None of the values below was calculated or measured; each is a machine-learned estimate of what the named method would yield. Some random noise has been added.

ML-r²SCAN predicts the relaxed separation work for Mo(110) bonded to N-terminated Ta2N(11-21) with 5.9 atoms of Cl per square nanometre in between (remark: not checked against measurements) to be 0.07 J/m^2.
Property: binding energy E_b for neutral defects (isolated defects minus complex); system: a vacancy of S next to Ru on Zn's site in zinc-blende ZnS (F-43m); ML-HSE06 value: 1.2 eV.
ML-r²SCAN puts the interfacial dopant segregation energy for the a-Sc0.6La0.4O1.5/Si(100) interface with Ti at an interstitial site (remark: an idealized interface; a learned potential made the glass) at -1.56 eV.
The table lists the ML-HSE06 overall binding energy for a vacancy whose nearest neighbours include one N and two C in diamond-cubic Ge (Fd-3m) (remark: all defects neutral) as 1.72 eV.
Evaluating the pair binding energy for neutral defects (positive means attraction) for Ba incorporated on the Ge sublattice neighboring Sc incorporated on the Ge sublattice (BaGe–ScGe) in zinc-blende SiGe (F-43m, #216, chemically ordered alloy) with ML-HSE06 gives 1.9 eV.
Applied to the Ag(111)/MoO2(010) interface after the addition of S at 14.0 atoms per nm² (remark: this method has passed no lab check, and failed one on pairs that react), ML-r²SCAN+rVV10 gives the impurity-modified work of separation as 0.50 J/m^2.
